Surrogate-model predictions

Formula  Functional  Remark  Work of separation [J m-2]
Cmcm SrSn(001) on Fm-3m Pd(111)  surrogate r2SCAN+rVV10  -  2.6
ZnGa2O4(100)/ZnSe(100) junction  surrogate r2SCAN+rVV10  -  1.7
Fe4N(100)/PdGe(011) junction  surrogate r2SCAN+rVV10  -  3.2
HfW2(111)/MgAl2Se4(0001) junction  surrogate r2SCAN+rVV10  this method failed a lab check: work of separation  1.1
SrNbO3(010)/TiSi2(001) [Fddd] junction  surrogate r2SCAN+rVV10  -  2.5
P4/mbm Mo3B2(201) on I4/mcm RbN3(001)  surrogate r2SCAN+rVV10  this method failed a lab check: work of separation  0.9
PtAl(100)/MoGe2(101) junction  surrogate r2SCAN+rVV10  -  2.7
NiMnSb(111)/HfB2(11-20) junction  surrogate r2SCAN+rVV10  -  3.5
TiTc(100)/Pa(101) junction  surrogate r2SCAN+rVV10  -  6.2
Pr(0001)/FePd(101) junction  surrogate r2SCAN+rVV10  -  2.9
P-4m2 AlInP2(112) [zincblende (110)] on Fm-3m CaF2(110)  surrogate r2SCAN+rVV10  -  1.1
PrMg2(110)/RbI(110) junction  surrogate r2SCAN+rVV10  this method failed a lab check: work of separation  0.5
Ir(001)–WO3(−101) interface  surrogate r2SCAN+rVV10  this method failed a lab check: a work of adhesion's change between two substrates  0.8
TbMg(111)/YB2(10-11) junction  surrogate r2SCAN+rVV10  -  2.2
Ni(100)/Ta2N(11-2-1) junction  surrogate r2SCAN+rVV10  -  4.7
I41/a CaZnF4(101) on Pnnm FeAs2(001)  surrogate r2SCAN+rVV10  -  0.9